| compound | symmetry | theory | average electron effective mass [m₀] |
|---|---|---|---|
| C28H24CoF4O10 | C2/c | ML-r²SCAN+rVV10 | 10 |
| barium cobalt zirconium oxide (BaCoZrO4) | P63 | ML-r²SCAN+U | 1.4 |